Estimated by a model fitted to DFT

When Cd_C with a neighbouring V_C, q = -1 in C (Fd-3m) (diamond-cubic) is calculated with ML-estimated r2SCAN, the migration barrier is 9.13 eV.

We ran estimated HSE06 on interstitial Se carrying total charge +6 in orthorhombic YF3 and found that its migration energy is 2.51 eV.

We ran ML-HSE06 on the Ca_Al-Li_i complex in corundum (Al2O3) and found that its neutral complex dissociation energy is 7.66 eV.

When interstitially diffusing Au, q = +1 in ZnSe (zinc-blende) is calculated with ML-estimated r2SCAN, the migration barrier is 0.45 eV.

When the In_Hf substitutional defect immediately neighbouring the Hf monovacancy in monoclinic HfO2 is calculated with surrogate HSE06, the neutral-state association energy is 0.8 eV.

When migration of interstitial Se in ZnO (P63mc) (wurtzite, charge +2) is calculated with ML-predicted r2SCAN, the hopping barrier for long-range diffusion is 0.76 eV.

We ran surrogate HSE06 on the Cu_Ga-Ge_Ga pair in hexagonal GaN (remark: shallow levels aren't counted) and found that its transition level above valence band (+1/0) is 0.28 eV.

When the Si_Ca-N_i pair in CaF2 (Fm-3m) is calculated with ML-HSE06, the binding energy (positive if they attract) (between neutral defects) is 3.62 eV.

We ran surrogate HSE06 on a S_O substitution beside F replacing an O atom in α-quartz SiO2 (P3221) and found that its binding energy (positive if they attract) (Fermi level at the valence band's top) is -0.52 eV.

When the Nb_Hf-K_i complex in HfSiO4 (I41/amd) is calculated with estimated HSE06 (remark: shallow levels aren't counted), the transition level above valence band (0/-2) is 6.26 eV.

We ran ML-estimated HSE06 on a nearest-neighbor pair of a Si_Y substitution and substitutional indium on the yttrium sublattice in cubic Y2O3 (Ia-3) (remark: shallow levels aren't counted) and found that its position of the +2/+1 level above the VBM is 0.72 eV.

We ran ML-HSE06 on a defect pair of a vacant Sn site and vanadium at an interstitial site in rutile SnO₂ (P4₂/mnm) and found that its E_bind for EF at the VBM (> 0 is attractive) is 2.62 eV.

We ran ML-predicted HSE06 on Ga on Hf's site next to Sc on Hf's site in HfZrO4 (Pc) (an ordered alloy) and found that its binding energy for E_F pinned at mid-gap is -0.09 eV.

When interstitial beryllium paired with a Co_i interstitial in 2H-WSe2 (P63/mmc) is calculated with ML-HSE06 (remark: shallow levels aren't counted), the +2/+1 thermodynamic level (from VBM) is 0.6 eV.

We ran estimated HSE06 on Ca occupying one In site next to Lu on the In sublattice in bixbyite In2O3 and found that its reaction energy gain for Ca_In(-1) + Lu_In(0) → Ca_In–Lu_In(-1) is 0.02 eV.

We ran ML-HSE06 on the Co interstitial and Bi on the Ge sublattice side by side in germanium and found that its binding energy with pair and constituents neutral is -0.09 eV.

We ran ML-HSE06 on an extra, interstitial H atom beside Ag in place of one Zr atom in monoclinic ZrO2 (remark: shallow levels aren't counted) and found that its ε(-1/-2) above the valence band maximum is 1.7 eV.

When substitutional Sc on the Si site in the first coordination shell of an interstitial Fe atom in Si-I is calculated with ML-estimated HSE06, the binding energy (positive if they attract) (Sc_Si(-1) + Fe_i(+1) → Sc_Si–Fe_i(0)) is 0.87 eV.

When C on N's site next to In on Si's site in sinoite (Si2N2O) is calculated with surrogate HSE06, the energy lowering upon pairing, C_N(-1) + In_Si(-1) → C_N–In_Si(-2) is -1.14 eV.

When a complex of a Mg_Ge substitution and interstitial N in α-quartz GeO2 (P3121) is calculated with ML-HSE06, the charge-conserving binding energy for Mg_Ge(0) + N_i(+1) → Mg_Ge–N_i(+1) is 2.54 eV.

We ran ML-estimated HSE06 on the Al_C-Cl_C complex in 3C-SiC (F-43m) (remark: shallow levels aren't counted) and found that its ε(+2/+1) − E_V is 1.79 eV.

We ran ML-HSE06 on a nearest-neighbor pair of interstitial iron and an yttrium atom occupying a lanthanum site in A-type La2O3 (remark: shallow levels aren't counted) and found that its +3/+2 level, VBM-referenced is 1.65 eV.

When vanadium migration by the interstitial mechanism in ZnTe (F-43m) (zinc-blende, charge 0) is calculated with estimated r2SCAN meta-GGA, the migration barrier is 1.05 eV.

When Se occupying one P site as a nearest neighbour of a single Nb atom replacing Ga in 3C-GaP is calculated with ML-HSE06 (remark: shallow levels aren't counted), the transition level above valence band (+1/0) is 1.67 eV.